Surrogate-model predictions for known or invented materials (not calculations)

ML-r2SCAN gives Na2ZnCl4 (Pnma) an effective mass of a hole (m*$_h$) of 4 m_e.
ML-r²SCAN+rVV10 gives TeH7Se2S5N (Pmc21) an effective mass of a hole (m*$_h$) of 2.3 m_e.